B5CRb in P31, (11-20)-oriented surface, from the bulk band edges | ML-r²SCAN | ionization potential: 3.79 eV
C6TaV5 in P21/c | ML-r²SCAN | bare plasma frequency ωpl: 4.12 eV
HoO12P4Rb in Fmmm | ML-HSE06 (remark: 4f levels left out) | predicted band gap: 7.45 eV
AlS4ScZn in Imma, (103)-oriented surface, from the bulk band edges | ML-HSE06 | ionization potential: 6.73 eV
amorphous Te0.7Hf0.3O2 | ML-r2SCAN+rVV10 (remark: a learned potential made the glass) | Young's modulus: 58 GPa
GaP2Y3 in Pmmn | ML-r²SCAN | K0: 82 GPa
BiBr4Li in P2/c, (100)-oriented surface | ML-r²SCAN | ionization potential: 7.35 eV
film of orthorhombic BiTaO4(010) on grossite CaAl4O7(110) | ML-r2SCAN+rVV10 with HSE06 band edges | valence band offset ΔEv (positive if lower in CaAl4O7): 0.35 eV
MgPo2Rb2 in P-1, (212)-oriented surface | an ML model of the study of adsorption in HSE06+D4 (starting from r2SCAN's structures) | sulfur adsorption energy E_ads at the HSE06-D4 level: -0.19 eV
amorphous B0.46N0.28H0.2Si0.06 (mass density 2.801 g cm⁻³) | ML-r²SCAN (remark: a learned potential made the glass) | static relative permittivity: 10.2
amorphous Si0.59Ba0.41OxNy (N/(N+O) = 0.5) | ML-r2SCAN+rVV10 (remark: a learned potential made the glass) | Young's modulus: 75 GPa
MgB2 on InP(110) | ML-r2SCAN with HSE06 band edges (remark: this method failed a lab check) | n-type Schottky barrier height: 0.17 eV